1. beryllium(0001) on rock salt-type tantalum nitride (110): ML-r2SCAN+rVV10 (remark: this method failed a lab check) work of interfacial separation per unit area 3.49 J/m²
2. yttrium(0001) on tantalum pentoxide (100): ML-r2SCAN+rVV10 (remark: this method failed a lab check) work of interfacial separation per unit area 2.89 J/m²
3. Pd(111) on TiO2(100) (rutile structure): ML-r2SCAN+rVV10 (remark: this method failed a lab check) work of interfacial separation per unit area 0.79 J/m²
4. aluminum(111) on Al-ended vanadium aluminum carbide (0001): ML-r2SCAN+rVV10 (remark: this method failed a lab check) work of interfacial separation per unit area 2.24 J/m²
5. rhodium(001) on gallium phosphate (01−12): ML-r2SCAN+rVV10 (remark: this method failed a lab check) work of interfacial separation per unit area 1.20 J/m²
6. rhodium(001) on Ta-ended ε-TaN-type tantalum nitride (0001): ML-r2SCAN+rVV10 (remark: this method failed a lab check) work of interfacial separation per unit area 6.59 J/m²
7. rhodium(001) on strontium stannate (001): ML-r2SCAN+rVV10 (remark: this method failed a lab check) work of interfacial separation per unit area 2.15 J/m²
8. rhodium(001) on ε-TaN-type tantalum nitride (11−20): ML-r2SCAN+rVV10 (remark: this method failed a lab check) work of interfacial separation per unit area 3.38 J/m²
9. lead(111) on lanthanum aluminate (10−10): ML-r2SCAN+rVV10 (remark: this method failed a lab check) work of interfacial separation per unit area 0.47 J/m²
10. Cu(111) on Mo2C(110) (ζ-Fe2N structure): ML-r2SCAN+rVV10 (remark: this method failed a lab check) work of interfacial separation per unit area 3.41 J/m²
11. strontium(111) on vanadium nitride (110): ML-r2SCAN+rVV10 (remark: this method failed a lab check) work of interfacial separation per unit area 2.35 J/m²
12. titanium aluminide (101) on rutile-type germanium dioxide (100): ML-r2SCAN+rVV10 (remark: this method failed a lab check) work of interfacial separation per unit area 3.34 J/m²